Estimated by a model fitted to DFT

{"compound": "wurtzite AlN", "system": "complex of P substituting for Al and a S_N substitution", "method": "estimated HSE06", "remark": "shallow levels aren't counted", "transition level above valence band (+1/-1) [eV]": 4.3}
{"compound": "α-Al2O3", "space_group": "R-3c", "system": "C_Al-Mo_Al pair", "method": "ML-predicted HSE06", "binding energy (positive if they attract) (C_Al(0) + Mo_Al(0) → C_Al–Mo_Al(0)) [eV]": 1.63}
{"compound": "monoclinic Ga2O3", "system": "first-neighbour pair formed by C on the O sublattice and one Mn atom in an interstitial position", "method": "ML-estimated HSE06", "neutral binding energy [eV]": 1.58}
{"compound": "rutile SnO2", "system": "nearest-neighbor pair of substitutional Si on the Sn sublattice and Br on the O site", "method": "ML-HSE06", "energy lowering upon pairing, Br_O(+1) + Si_Sn(0) → Br_O–Si_Sn(+1) [eV]": 0.61}
{"compound": "HfSiO4", "space_group": "I41/amd", "system": "Ga on Hf's site next to In on Hf's site", "method": "ML-estimated HSE06", "energy gain upon Ga_Hf(0) + In_Hf(0) → Ga_Hf–In_Hf(0) [eV]": 0.58}
{"compound": "anatase TiO2", "space_group": "I41/amd", "system": "Te replacing an O atom beside a Sr_Ti substitution", "method": "estimated HSE06", "remark": "shallow levels aren't counted", "+4/+2 level, VBM-referenced [eV]": 1.65}
{"compound": "bixbyite In2O3", "system": "Be_In-Si_In complex", "method": "ML-predicted HSE06", "stabilization energy of the pair in Be_In(+1) + Si_In(+1) → Be_In–Si_In(+2) [eV]": 0.76}
{"compound": "HfZrO4", "space_group": "Pc", "system": "complex of substitutional strontium on the hafnium sublattice and zinc in place of one zirconium atom, an ordered alloy", "method": "surrogate HSE06", "binding energy (positive if they attract) (Fermi level at the conduction band's bottom) [eV]": -0.48}
{"compound": "GaN", "space_group": "P63mc", "system": "Co atom at an interstitial site with charge 0, wurtzite", "method": "ML-HSE06", "energy barrier for diffusion (excluding formation) [eV]": 0.71}
{"compound": "zinc-blende GaAs", "system": "C on Ga's site next to Mg on Ga's site", "method": "ML-estimated HSE06", "binding energy for all-neutral constituents [eV]": 1.79}
{"compound": "diamond cubic Si", "space_group": "Fd-3m", "system": "nearest-neighbour pair of O at a site normally held by Si and the Se-on-Si substitution", "method": "estimated HSE06", "binding energy (positive if they attract) (Fermi level at the conduction band's bottom) [eV]": 2.49}
{"compound": "crystalline InGaZnO4, with Ga and Zn ordered in rows", "system": "Sr on In's site next to interstitial Co", "method": "surrogate HSE06", "remark": "shallow levels aren't counted", "(+2/+1) level measured from the valence band maximum [eV]": 0.6}